Predictions of a model fitted to DFT for possibly hypothetical materials (not first-principles results).

We ran ML-r²SCAN with HSE06 band edges on vanadium replacing Y in Ba₂O₅Y₂ (space group C2/m) (remark: further charges may be stable) and found that its transition level above valence band (+1/0) is 2.91 eV. When a (0001) slab of Ca₅O₁₅Ta₄ (space group P3̄m1) is calculated with ML-r²SCAN, the ionization energy is 5.80 eV. When the Co(0001)/ML PbI₂ junction is calculated with ML-r²SCAN+rVV10 with HSE06 band edges (remark: this method failed a lab check), the electron barrier is -0.04 eV. When the neutral V(Ba) defect in AgBa₄Pt₅ (space group P4/mmm) (in the barium-rich limit) is calculated with ML-r²SCAN, the formation energy is 2.83 eV.